a-P₆₆Ni₂₃B₁₁ | ML-r²SCAN (remark: a learned potential made the glass) | volumetric mass density 4.11 g cm⁻³
amorphous Ge24Se62Si14 | ML-r2SCAN+rVV10 (remark: a learned potential made the glass) | volumetric mass density 3.82 g cm⁻³